Rough figures, taken from calculations and perturbed at random

approximate hybrid DFT (HSE06) gives a pair made of N incorporated on the O sublattice and Ti incorporated on the Hf sublattice in orthorhombic hafnium oxide (HfO<sub>2</sub>) (Pca2<sub>1</sub>) (remark: some electrons of N_O–Ti_Hf(-6) may be the host's own; N_O–Ti_Hf(-6) may not be converged) a complex binding energy for (N<sub>O</sub>–Ti<sub>Hf</sub>)<sup>-6</sup> from N<sub>O</sub><sup>-1</sup> + Ti<sub>Hf</sub><sup>-2</sup> + 3 e⁻ (energy released on pairing) of -0.12 eV.

approximate hybrid DFT (HSE06) predicts that a pair made of Na incorporated on the Zn sublattice and S incorporated on the O sublattice in zinc oxide (ZnO) (remark: a level of Na_Zn may be missing) has a complex binding energy for neutral defects (energy released on pairing) of 0.57 eV.